Estimates from a network trained on simulations for possibly hypothetical materials (not first-principles results)

[ML-HSE06] Sc(NO3)3 in Cc, No. 9, oxygen-site vacancy (remark: further charges may be stable): (+/0) CTL above the VBM = 1.2 eV
[ML-HSE06] Mg7Si13C10 in P6_3/mcm, No. 193, interstitial silicon (remark: further charges may be stable): (+/0) CTL above the VBM = 1.0 eV
[ML-r2SCAN with HSE06 band edges] AlSiP3 in Pnma, No. 62, germanium replacing phosphorus (remark: further charges may be stable): (+/0) CTL above the VBM = 0.1 eV
[ML-HSE06] UCo14O24 in P-4m2, No. 115, hydrogen in an interstitial position (remark: further charges may be stable): (+/0) CTL above the VBM = 1.9 eV
[ML-r2SCAN+rVV10 with HSE06 band edges] SrCa2Se3 in P-3m1, No. 164, bromine replacing selenium (remark: further charges may be stable): (+/0) CTL above the VBM = 2.9 eV
[ML-r2SCAN with HSE06 band edges] Sr3SiO in Imma, No. 74, iodine replacing oxygen (remark: further charges may be stable): (+/0) CTL above the VBM = 0.6 eV
[ML-r2SCAN with HSE06 band edges] C14H15N3O in P2_1, No. 4, oxygen-site vacancy (remark: further charges may be stable): (+/0) CTL above the VBM = 0.8 eV
[ML-HSE06] Hf3ZrS8 in R-3m, No. 166, nitrogen replacing sulfur (remark: further charges may be stable): (+/0) CTL above the VBM = 0.1 eV
[ML-r2SCAN with HSE06 band edges] ZrF4 (zirconium tetrafluoride) in P2_1/c, No. 14, tantalum replacing zirconium (remark: further charges may be stable): (+/0) CTL above the VBM = 6.3 eV
[ML-r2SCAN+rVV10 with HSE06 band edges] Ag3NbSe2S2 in Cmm2, No. 35, silver-on-niobium antisite defect (remark: further charges may be stable): (+/0) CTL above the VBM = 0.2 eV
[ML-HSE06] K9NbSb2O9 in Pnnm, No. 58, antimony-on-potassium antisite defect (remark: further charges may be stable): (+/0) CTL above the VBM = 1.2 eV
[ML-r2SCAN with HSE06 band edges] CuAlO2 (copper aluminum oxide) in P4_12_12, No. 92, fluorine replacing oxygen (remark: further charges may be stable): (+/0) CTL above the VBM = 2.2 eV
[ML-r2SCAN with HSE06 band edges] RbH2I3O9 in P1, No. 1, fluorine replacing oxygen (remark: further charges may be stable): (+/0) CTL above the VBM = 2.7 eV
[ML-HSE06] Ca2SiO4 in I4/mmm, F on O's site (remark: further charges may be stable): (+/0) CTL above the VBM = 6.0 eV
[ML-r2SCAN with HSE06 band edges] La2SnS5 in Pbam, No. 55, bismuth replacing tin (remark: further charges may be stable): (+/0) CTL above the VBM = 0.3 eV
[ML-r2SCAN with HSE06 band edges] SrAlTaO5 in C2/c, C on Ta's site (remark: further charges may be stable): (+/0) CTL above the VBM = 1.3 eV
[ML-r2SCAN with HSE06 band edges] ZnAlPSe in R3m, No. 160, europium replacing zinc (remark: further charges may be stable): (+/0) CTL above the VBM = 0.9 eV
[ML-HSE06] InSe in P63/mmc, I on Se's site (remark: further charges may be stable): (+/0) CTL above the VBM = 1.2 eV
[ML-HSE06] YRhW3O12 in R-3, No. 148, lanthanum replacing rhodium (remark: further charges may be stable): (+/0) CTL above the VBM = 0.6 eV
[ML-r2SCAN with HSE06 band edges] BaO (barium oxide) in Fm-3m, No. 225, lanthanum replacing barium (remark: further charges may be stable): (+/0) CTL above the VBM = 3.3 eV
[ML-HSE06] Zn10Si2Ge3O20 in C222_1, No. 20, germanium-on-zinc antisite defect (remark: further charges may be stable): (+/0) CTL above the VBM = 3.6 eV
[ML-r2SCAN with HSE06 band edges] MgNb2Ge4Bi2O16 in P2_1, No. 4, fluorine replacing oxygen (remark: further charges may be stable): (+/0) CTL above the VBM = 1.5 eV
[ML-r2SCAN with HSE06 band edges] Gd2Ti2O7 (gadolinium titanate) in C2/m, No. 12, chlorine replacing oxygen (remark: further charges may be stable): (+/0) CTL above the VBM = 4.2 eV
[ML-HSE06] Zn2ScAsN4 in I-4, No. 82, interstitial scandium (remark: further charges may be stable): (+/0) CTL above the VBM = 3.1 eV